formula; functional; remark; low-frequency dielectric constant
glassy Ga0.4Te0.11Se0.49; ML-DFT (r2SCAN); a learned potential made the glass; 13
amorphous Ge28Sn58Se14; ML-DFT (r2SCAN); a learned potential made the glass; 30
amorphous Hf84Al9Co7 oxynitride with 40% N; ML-DFT (r2SCAN); a learned potential made the glass; 23
glassy La0.58Nb0.31Al0.11O1.81; ML-DFT (r2SCAN); a learned potential made the glass; 22
glassy Te0.79Sc0.21O1.9; ML-DFT (r2SCAN); a learned potential made the glass; 19
glassy W0.6Si0.29O0.11 (ρ = 2.454 g/cm³); ML-DFT (r2SCAN); a learned potential made the glass; 18
amorphous Si53Al40K7 oxynitride with 24% N; ML-DFT (r2SCAN); a learned potential made the glass; 6.8
glassy Si0.87Sn0.13O2; ML-DFT (r2SCAN); a learned potential made the glass; 4.6